Estimated by a model fitted to DFT

estimated HSE06 run on monoclinic HfO2 (space group P21/c), Si on Hf's site next to interstitial C finished: pair binding energy (Si_Hf⁰ + Cᵢ²⁻ → (Si_Hf–Cᵢ)²⁻, positive means attraction) = 2 eV
ML-HSE06 run on zinc-blende ZnS, chlorine–hafnium complex (Cl_S–Hf_Zn) finished: pair binding energy (Fermi level in the middle of the gap, positive means attraction) = -1.02 eV
ML-predicted HSE06 run on CuAu-type InGaAs₂, carbon–lithium complex (C_As–Li_Ga), modeled as an ordered alloy finished: pair binding energy (C_As¹⁻ + Li_Ga¹⁻ → (C_As–Li_Ga)²⁻, positive means attraction) = -0.1 eV
ML-predicted HSE06 run on Si, nitrogen–palladium complex (N_Si–Pd_Si) finished: pair binding energy (neutral defects, positive means attraction) = 1.55 eV
surrogate HSE06 run on monoclinic ZrO₂ (space group P2₁/c), phosphorus–manganese complex (P_Zr–Mnᵢ) finished: pair binding energy (P_Zr¹⁺ + Mnᵢ¹⁺ → (P_Zr–Mnᵢ)²⁺, positive means attraction) = 1.12 eV
estimated HSE06 run on AlAs, chlorine–niobium complex (Cl_As–Nb_Al) finished: pair binding energy (Cl_As⁰ + Nb_Al⁰ → (Cl_As–Nb_Al)⁰, positive means attraction) = 0.95 eV
ML-HSE06 run on InGaZnO₄ (space group P2/m), bromine–hafnium complex (Br_O–Hf_In), modeled as an ordered alloy finished: pair binding energy (Br_O¹⁺ + Hf_In¹⁺ → (Br_O–Hf_In)²⁺, positive means attraction) = -0.34 eV
ML-estimated HSE06 run on α-quartz SiO₂, potassium–sodium complex (Kᵢ–Naᵢ) finished: pair binding energy (Kᵢ¹⁺ + Naᵢ¹⁺ → (Kᵢ–Naᵢ)²⁺, positive means attraction) = -0.96 eV
ML-predicted HSE06 run on MgO, boron–fluorine complex (B_Mg–Fᵢ) finished: pair binding energy (neutral defects, positive means attraction) = 6.21 eV
estimated HSE06 run on HfZrO₄ (space group Pc), germanium–carbon complex (Ge_Hf–Cᵢ), modeled as an ordered alloy finished: pair binding energy (Ge_Hf⁰ + Cᵢ²⁺ → (Ge_Hf–Cᵢ)²⁺, positive means attraction) = 1.73 eV
ML-predicted HSE06 run on Si₂N₂O (space group Cmc2₁), germanium–potassium complex (Ge_Si–Kᵢ) finished: pair binding energy (Ge_Si²⁻ + Kᵢ¹⁺ → (Ge_Si–Kᵢ)¹⁻, positive means attraction) = 2.42 eV
ML-predicted HSE06 run on θ-Al2O3 (space group C2/m), W on Al's site next to interstitial Al finished: pair binding energy (W_Al⁰ + Alᵢ¹⁺ → (W_Al–Alᵢ)¹⁺, positive means attraction) = 2.31 eV